# Machine-learning estimates for known or invented materials (not calculations)

Li2PrGaO4(001) surface in I-42m, No. 121 / ML-r2SCAN (remark: 4f levels left out) / valence band maximum below the vacuum level 5.1 eV
Mg2As7I(110) surface in P2_13, No. 198 / ML-r2SCAN / valence band maximum below the vacuum level 5.2 eV
Cs2SrTe4(11-1) surface in P2_1/c, No. 14 / ML-r2SCAN+rVV10 / valence band maximum below the vacuum level 3.8 eV
Sr2GeSiN4(210) surface in Pc, No. 7 / ML-r2SCAN+rVV10 / valence band maximum below the vacuum level 3.6 eV
Ba2Na3Ca2Y3S10(011) surface in P1, No. 1 / ML-r2SCAN+rVV10 / valence band maximum below the vacuum level 5.0 eV
Li6Ce2Ni3F20 in C2/c, (11-1) surface / ML-r2SCAN+rVV10 / valence band maximum below the vacuum level 7.5 eV
Ca2MnSe3 in Cmcm, (010) surface / ML-r2SCAN / valence band maximum below the vacuum level 5.0 eV
BaCaV2O7 in Pnma, (011) surface / ML-r2SCAN / valence band maximum below the vacuum level 6.7 eV